These calculated values have been blurred a little, so none is exact

1. monoclinic Ga₂O₃, vacancy–vacancy defect pair (V_O–V_O): approximate DFT-HSE06 charge-state transition level (0/2+) referenced to the VBM 3.21 eV